This document contains no calculations or measurements, only machine-learned estimates of what each named method would give. Some random noise has been added.

Within the ML-r2SCAN approximation, the best-site segregation energy for one Co atom in an interstitial position at the interface of WGe2 on Si(111) (remark: an idealized interface) takes the value -2.02 eV.
Note that the ML-r2SCAN+rVV10 separation energy per unit area (after relaxation, impurity kept on the side that minimizes the energy) for the NiAl(110)/orthorhombic perovskite-type LaScO3(100) boundary decorated with H impurities at 9.8e14 cm⁻² (remark: this method failed a lab check: a work of adhesion's change between two substrates) is 1.5 J/m2.
The value we adopt for the ML-HSE06 total binding energy (energy released on assembling the neutral cluster from isolated neutral defects) of the C2Mg2V cluster in Ge is about 1.78 eV.
With ML-r2SCAN, the segregation energy (dopant energy at the best interface site minus that inside the semiconductor) for As on a host lattice site at the boundary between Ge(001) and a film of Sc3Si5 (remark: an idealized interface) is -1.9 eV.
Evaluating the incremental interstitial binding energy for one S atom in an interstitial position held at the P3V complex in Ge (remark: all defects neutral) with ML-HSE06 gives 1.9 eV.
ML-HSE06 puts the neutral complex binding energy for an adsorbed Zr atom with the H-on-S substitution as its nearest neighbour in monolayer WS2 at 3.1 eV.
